Machine-learning estimates, not calculations

formula	system	theory	remark	result
beta-Ga₂O₃	Zr–Na defect pair (Zr_Ga–Naᵢ)	ML-HSE06	-	binding energy (positive if they attract) (between neutral defects) -0.34 eV
corundum (Al₂O₃)	C–Na defect pair (CO–NaAl)	ML-estimated HSE06	shallow levels aren't counted	transition level above valence band (+5/+4) 0.7 eV
rock-salt NZr	diffusion of the Ba_N-v_N complex	ML-predicted r2SCAN	-	migration barrier 3.61 eV
c-Si	Te–Mn defect pair (Te_Si–Mnᵢ)	ML-predicted HSE06	-	binding energy (positive if they attract) (Te_Si(0) + Mn_i(0) → Te_Si–Mn_i(0)) 0.8 eV